Machine-learning estimates for known or invented materials (not calculations).

[ML-r2SCAN+rVV10] Sn2GeS4 [C2] (remark: without LO-TO splitting): highest phonon wavenumber at q = 0 (without LO–TO splitting) = 390 cm⁻¹
[ML-r2SCAN+U] calcium iron chloride CaFeCl₅ [C2/c] (remark: without LO-TO splitting): highest phonon wavenumber at q = 0 (without LO–TO splitting) = 365 cm⁻¹
[ML-r2SCAN+rVV10] diantimony pentaselenide (Sb₂Se₅) [R3] (remark: without LO-TO splitting): highest phonon wavenumber at q = 0 (without LO–TO splitting) = 249 cm⁻¹
[ML-HSEsol] NP4 [Cmc21] (remark: without LO-TO splitting): highest phonon wavenumber at q = 0 (without LO–TO splitting) = 1045 cm⁻¹
[ML-r2SCAN] La₂Al₄GaCoO₁₂ [P3̄m1] (remark: without LO-TO splitting): highest phonon wavenumber at q = 0 (without LO–TO splitting) = 843 cm⁻¹
[ML-r2SCAN+rVV10] Sm₃MgZn₄InS₁₁ [P1̄] (remark: without LO-TO splitting): highest phonon wavenumber at q = 0 (without LO–TO splitting) = 376 cm⁻¹
[ML-r2SCAN+rVV10] Cs₂Rb₃Cu₅Pd₅Se₂₅ [Amm2] (remark: without LO-TO splitting): highest phonon wavenumber at q = 0 (without LO–TO splitting) = 300 cm⁻¹
[ML-r2SCAN] yttrium nickel germanide YNiGe₂ [Cmcm] (remark: without LO-TO splitting): highest phonon wavenumber at q = 0 (without LO–TO splitting) = 295 cm⁻¹
[ML-r2SCAN] Ga3VO6 [Pbca] (remark: without LO-TO splitting): highest phonon wavenumber at q = 0 (without LO–TO splitting) = 787 cm⁻¹
[ML-r2SCAN] Mg-Zn-In compound Mg₃Zn₂In [P4mm] (remark: without LO-TO splitting): highest phonon wavenumber at q = 0 (without LO–TO splitting) = 250 cm⁻¹
[ML-r2SCAN] CaZnPF [P4/nmm] (remark: without LO-TO splitting): highest phonon wavenumber at q = 0 (without LO–TO splitting) = 360 cm⁻¹
[ML-r2SCAN] H8PbO6 [R-3] (remark: without LO-TO splitting): highest phonon wavenumber at q = 0 (without LO–TO splitting) = 3622 cm⁻¹